Machine-learning estimates, not calculations

Compound  Theory  Remark  W_sep [J/m^2]
TiAl(101)/rutile-structured MgF2(100) interface  ML-r2SCAN+rVV10  this method failed a lab check: a work of adhesion's change between two substrates  0.5
NbGa3(001)/Mo2N(101)  ML-r2SCAN+rVV10  -  4
HgCdO2(010)/LiNbO2(0001)  ML-r2SCAN+rVV10  -  1.2
TaN(10-11) [P-6m2]/V(110)  ML-r2SCAN+rVV10  -  4.7
Pm-3m CuAu3(100) on Pm-3m LiTl(100)  ML-r2SCAN+rVV10  -  2.1
Al(111)/Ti(10-11)  ML-r2SCAN+rVV10  -  3.5
Mg(0001)/rhombohedral LaAlO3(01-12)  ML-r2SCAN+rVV10  this method failed a lab check: work of separation  1.2
ZrGeTe4(010)/AlGaAs2(112) [zincblende (110)]  ML-r2SCAN+rVV10  -  0.3
RbErO2(0001)/RbBr(100)  ML-r2SCAN+rVV10  -  0.2
ZrIr3(100)/HoRh(111)  ML-r2SCAN+rVV10  -  4.4
HfIr3(100)/TaC(100)  ML-r2SCAN+rVV10  -  4.1
Nb4AlC3(0001)/YPt2(110)  ML-r2SCAN+rVV10  -  4.2
FeRh(100)/IrO2(110)  ML-r2SCAN+rVV10  -  4.5
TiN(100)/MoSi2(101)  ML-r2SCAN+rVV10  -  1.7
I41/amd Sn(101) on P-6m2 TaN(10-10)  ML-r2SCAN+rVV10  -  1
Pm-3m NdHg(110) on I41/amd ZrSiO4(100)  ML-r2SCAN+rVV10  this method failed a lab check: work of separation  1.3
SiS2(110)/BaO2(001)  ML-r2SCAN+rVV10  -  0.2
V(110)/NaBr(100)  ML-r2SCAN+rVV10  this method failed a lab check: work of separation  0.5
MgPd(110)/SrNb2O6(010)  ML-r2SCAN+rVV10  this method failed a lab check: work of separation  1.1
Cu(001)/WSi-terminated W5Si3-structured W5Si3(110) interface  ML-r2SCAN+rVV10  this method has passed no lab check, and failed one on pairs that react  3.9
Rh2S3(001)/RbI(110)  ML-r2SCAN+rVV10  -  0.4
P42/mnm GeO2(101) on Pnma MgB4(001)  ML-r2SCAN+rVV10  -  3.6
FePt(001)/ZrW2(111)  ML-r2SCAN+rVV10  -  5.5
Cu(001) on C-ended Ti3AlC(001) (antiperovskite structure)  ML-r2SCAN+rVV10  this method has passed no lab check, and failed one on pairs that react  2.9